Approximate values: calculated results with some random noise added.

For the CBO (top layer relative to the bottom layer) of arsenene/BiClTe bilayer, approximate r2SCAN+rVV10 with HSE06 band edges yields about 0.37 eV.
Applied to SnO/BiBrTe bilayer, approximate r2SCAN+rVV10 with HSE06 band edges gives the CBO (top layer relative to the bottom layer) as about 2.7 eV.
With exchange and correlation described by approximate r2SCAN+rVV10 with HSE06 band edges, the CBO (top layer relative to the bottom layer) for SnSe2/ZrSe3 bilayer is -0.49 eV.
When WSTe/WSe2 bilayer is treated with approximate r2SCAN+rVV10 with HSE06 band edges, the CBO (top layer relative to the bottom layer) is about 0.21 eV.
For Ca(OH)2/WTeSe bilayer, approximate r2SCAN+rVV10 with HSE06 band edges gives the CBO (top layer relative to the bottom layer) as about 2.89 eV.
Based on approximate r2SCAN+rVV10 with HSE06 band edges, the CBO (top layer relative to the bottom layer) for PtSSe on HfSe2 is estimated at 0.76 eV.
Approximate r2SCAN+rVV10 with HSE06 band edges puts the CBO (top layer relative to the bottom layer) for Cu2WS4 on GaGeTe at -0.05 eV.
As for PtTeSe/SnSe2 bilayer, the CBO (top layer relative to the bottom layer) with approximate r2SCAN+rVV10 with HSE06 band edges comes out at 0.39 eV.
